Approximate values from a learned model for real and hypothetical materials (not first-principles results)

Mg8Se4As (Fd-3m), Mg and Se on each other's sites, charge: 0 / ML-r2SCAN / ΔE for site exchange of a nearby atom pair: 3.93 eV
InGaO$_3$ (11$\bar{2}$0) on a TiGe$_2$ (111) substrate / ML-r²SCAN+rVV10 (remark: this method failed a lab check) / work of separation (WoS): 1.36 J/m2
Al2SiSe (I-42d) / ML-r2SCAN / conduction-band effective mass: 0.42 m_e
BaTc2O8 (C2/m) / ML-r2SCAN / ion-clamped dielectric constant: 3.18
Ga$_3$Ni$_5$Zn$_8$ (No. 221) / ML-PBEsol / ΔE$_f$: -0.22 eV atom⁻¹
MgY$_6$Si$_2$S$_{14}$ (No. 143), (10$\bar{1}$0) facet, from the bulk band edges / ML-r²SCAN+rVV10 / valence band maximum below the vacuum level: 5.87 eV
Re in W at 750 K / ML-r2SCAN / ΔG$_{seg}$ at grain boundaries: -0.54 eV
bilayer NbO2Br / ML-r²SCAN+rVV10 (remark: this method failed a lab check) / reversible work of separation per unit interface area: 0.251 J/m2